Machine-learned estimates follow: all values approximate what the named method would give, and none is a calculation or measurement. Some random noise has been added.

The surrogate hybrid DFT (HSE06) prediction for the E_b for neutral defects (isolated defects minus complex) of Hf_i–Mo_i in monoclinic zirconia is about 0.1 eV.
The surrogate hybrid DFT (HSE06) binding energy (positive if they attract) (between neutral defects) for Se on O's site next to interstitial Fe in rutile TiO2 (P42/mnm) is about 0.3 eV.
Checked the surrogate hybrid DFT (HSE06) binding energy (positive if they attract) (between neutral defects) for a Hf–Re defect pair (Hf<sub>i</sub>–Re<sub>Be</sub>) in wurtzite BeO (P6<sub>3</sub>mc) and got about 1.5 eV.
Result for zirconium at an interstitial site adjacent to arsenic substituting for oxygen in alpha-quartz silica (P3₂21), surrogate hybrid DFT (HSE06) level, pairing energy (neutral pair from neutral constituents, positive = bound): 5.01 eV.
With surrogate hybrid DFT (HSE06), the binding energy Eb for neutral pair from neutral constituents (positive = bound) for a vacancy of La next to Zr on La's site in rhombohedral LaAlO3 (R-3c) is 3.61 eV.
Surrogate hybrid DFT (HSE06) predicts the binding energy (positive if they attract) (between neutral defects) for interstitial Sc next to interstitial Zr in cubic BAs (F-43m) to be about 2.1 eV.
Method: surrogate hybrid DFT (HSE06); property: defect-pair binding energy; structure: one boron atom adsorbed on the sheet paired with the beryllium-on-W substitution at nearest-neighbour distance in ML tungsten diselenide (remark: all defects neutral); value: about 2.9 eV.
What does surrogate hybrid DFT (HSE06) give for the complex binding energy for neutral defects (isolated defects minus complex) of Na_Si–F_C in 4H-SiC? 5.6 eV.
Surrogate hybrid DFT (HSE06) | the Sr-Mo pair (Sr_Ge–Moᵢ) in tetragonal GeO₂ | binding energy (positive if they attract) (between neutral defects) | 5.6 eV
Based on surrogate hybrid DFT (HSE06), the pairing energy (neutral pair from neutral constituents, energy cost of separating the pair) for Bi on Se's site next to interstitial B in zinc-blende ZnSe (F-43m) is estimated at about 2.6 eV.
